Machine-learning estimates, not calculations

1. GaAs, complex of Zr on the Ga site and an interstitial H atom: estimated hybrid DFT (HSE06) pairing energy for Zr_Ga⁺¹ + Hᵢ⁻¹ → (Zr_Ga–Hᵢ)⁰ (energy released on pairing) 0.86 eV
2. BN in F4̄3m, complex of S on the N site and an interstitial Cr atom: ML-hybrid DFT (HSE06) pairing energy for S_N⁺¹ + Crᵢ⁻¹ → (S_N–Crᵢ)⁰ (energy released on pairing) 1.47 eV
3. 4H-SiC, complex of Pt on the Si site and Ti on the Si site: ML-predicted hybrid DFT (HSE06) pairing energy for neutral defects (energy released on pairing) 0.19 eV
4. monoclinic HfO2 in P21/c, Cd on Hf's site next to N on O's site: surrogate hybrid DFT (HSE06) pairing energy for E_F at midgap (energy released on pairing) -0.54 eV